Neural-network predictions for possibly hypothetical materials (not calculations)

La2BiSbTe2 (space group R-3m) | ML-r²SCAN+rVV10 | estimated band gap E_g: 0.40 eV
TlIr on amorphous ZrO2 | ML-r2SCAN meta-GGA (remark: a learned potential made the glass) | ideal work of separation with unrelaxed surfaces: 0.32 J/m^2